Learned estimates of DFT results for known or invented materials (not first-principles results)

[ML-DFT-r2SCAN] InLi3Sb2 (No. 72): hole mass (along c) = 0.250 m_e
[ML-r2SCAN+rVV10] TaHTe2 (No. 160): hole mass (along c) = 1.10 m_e
[ML-r2SCAN+U] CaGa2MoO6 (C2/c): hole mass (along c) = 6.4 m_e
[ML-DFT-r2SCAN] Rh2CuLiS4 (No. 82): hole mass (along c) = 2.31 m_e
[ML-DFT-r2SCAN] Cd2AgNaF6 (No. 26): hole mass (along c) = 14.0 m_e
[ML-DFT-r2SCAN] HfAgCs2O4 (No. 82): hole mass (along c) = 6.5 m_e
[ML-r2SCAN+rVV10] Ca2K2RbCl7 (No. 139): hole mass (along c) = 6.5 m_e
[ML-DFT-r2SCAN] ZnH2 (P42/nmc): hole mass (along c) = 0.96 m_e
[ML-r2SCAN+rVV10] GeSI2 (Pnna): hole mass (along c) = 3.5 m_e
[ML-r2SCAN+rVV10] TlPuCl6 (P42/m): hole mass (along c) = 4.3 m_e
[ML-r2SCAN+U] IrMnBaO6 (No. 163): hole mass (along c) = 9.2 m_e
[ML-DFT-r2SCAN] MgCaSi (No. 62): hole mass (along c) = 0.67 m_e
[ML-r2SCAN+U] Cd9Mg5Ba6O20 (No. 31): hole mass (along c) = 2.08 m_e
[ML-r2SCAN+rVV10] K2SnSbH (P21/m): hole mass (along c) = 0.88 m_e
[ML-DFT-r2SCAN] MgRb2O2 (No. 72): hole mass (along c) = 1.32 m_e
[ML-r2SCAN+U] CoGaInTiO6 (No. 7): hole mass (along c) = 14.4 m_e
[ML-r2SCAN+U] Ni4Nb2O9 (P-3c1): hole mass (along c) = 9.0 m_e
[ML-r2SCAN+rVV10] CdY2SrRb2F12 (No. 163): hole mass (along c) = 24.5 m_e
[ML-DFT-r2SCAN] Sn5Hf3O16 (No. 5): hole mass (along c) = 3.7 m_e
[ML-DFT-r2SCAN] TlLiVO3 (Cmcm): hole mass (along c) = 5.9 m_e
[ML-DFT-r2SCAN] Ca2MgSe3 (No. 36): hole mass (along c) = 0.78 m_e
[ML-r2SCAN+U] Mn2Y2O7 (No. 18): hole mass (along c) = 6.5 m_e
[ML-r2SCAN+rVV10] NaTl2I3 (No. 148): hole mass (along c) = 0.98 m_e
[ML-DFT-r2SCAN] SnSc2RbKO6 (No. 11): hole mass (along c) = 8.9 m_e